Estimates for ideal, clean interfaces

Cmcm YGe (010) on top of P6_3/mmc Er (0001); ML-predicted r2SCAN+rVV10; work of separation: 2.48 J/m²
P6_3/mcm Nb5N6 (0001) on top of Fd-3m NdMg2 (111); ML-predicted r2SCAN+rVV10; work of separation: 2.8 J/m²
P6_3/mmc Sr (10-11) on top of Fm-3m ThN (100); ML-predicted r2SCAN+rVV10; work of separation: 1.02 J/m²
I41/a SrZnF4(001) on Pm-3m SrTiO3(100); ML-predicted r2SCAN+rVV10; work of separation: 1.33 J/m²
B-terminated Ta2B (001)–Ir (111) interface; ML-predicted r2SCAN+rVV10 (remark: this method has passed no lab check, and failed one on pairs that react); work of separation: 5.24 J/m²
P-3m1 HfSe2 (0001) on top of F-43m BP (110); ML-predicted r2SCAN+rVV10; work of separation: 0.29 J/m²
Pm-3m ZrRu (111) on top of P6_3/mmc AlTi4N3 (0001); ML-predicted r2SCAN+rVV10; work of separation: 4.74 J/m²
Fm-3m LaSe (100) on top of Pm-3m ZrRh3 (100); ML-predicted r2SCAN+rVV10; work of separation: 2.79 J/m²
P-6m2 WN (0001) on top of P4/mbm Hf3Ge2 (100); ML-predicted r2SCAN+rVV10; work of separation: 4.56 J/m²
Pnma Ru2Si(010) on Cmcm Pd3S(001); ML-predicted r2SCAN+rVV10; work of separation: 3.11 J/m²
Pm-3m LaMg (100) on top of P2_12_12_1 BaGeO3 (001); ML-predicted r2SCAN+rVV10 (remark: this method failed a lab check: work of separation); work of separation: 0.82 J/m²
Fd-3m LuRh2 (110) on top of R-3m TlSbTe2 (10-14); ML-predicted r2SCAN+rVV10 (remark: this method failed a lab check: work of separation); work of separation: 2.38 J/m²